Rough figures, taken from calculations and perturbed at random.

What does approximate HSE06 give for the E(solute at interface) − E(solute in bulk GaAs) of Sn substituting for Al or Ga at the AlAs/GaAs(001) interface (1.56×10¹⁴ per cm²)? about 0.0 eV.
Property: metastable (3-/2-) triple acceptor level below the conduction band; system: substitutional Sr on the Hf site next to substitutional N on the O site in monoclinic hafnium(IV) oxide (P21/c, No. 14); approximate HSE06 value: about 2.86 eV.
For a system consisting of the ScIn3/3C-SiC(001) interface (remark: this method failed its lab check), the approximate r2SCAN with HSE06 band edges Schottky barrier height for holes is about 1.70 eV.
We report the approximate HSE06 (2+/3+) triple donor level above the valence band for the O vacancy next to substitutional B on the Mg site in rock-salt magnesium monoxide (remark: B_Mg–v_O can rearrange into a lower defect) as about 2.7 eV.
What does approximate r2SCAN+rVV10 with HSE06 band edges give for the electron barrier from Mo0.25W0.75Se2 into WSeS of WSeS on Mo0.25W0.75Se2? 0.0 eV.
At the approximate HSE06 level, the (3-/+) transition level below the conduction band for the Ti vacancy next to substitutional Nb on the Ti site in anatase (titanium(IV) oxide) (remark: the host may rearrange around Nb_Ti–v_Ti(+1)) is about 1.61 eV.
The pair binding energy (C_{O}^{2-} + Lu_{Hf}^{-} ⇌ (C_{O}-Lu_{Hf})^{3-}, isolated defects minus complex) obtained with approximate HSE06 for substitutional Lu on the Hf site next to substitutional C on the O site in m-hafnium(IV) oxide is -1.28 eV.
